Learned estimates of DFT results (not first-principles results)

[ML-r²SCAN+rVV10 with HSE06 band edges] SrN2O6(100) on Zr3GeO8(001): valence offset (film less substrate) = -0.60 eV
[ML-r2SCAN] AlBi3MoO9 (Pmm2, no. 25): electronic permittivity = 5.67
[ML-r2SCAN] InBi3 (Pm-3m, no. 221): formation energy = 0.10 eV per atom
[ML-HSE06] C11H12O3 (P2_1, no. 4): electronic permittivity = 2.69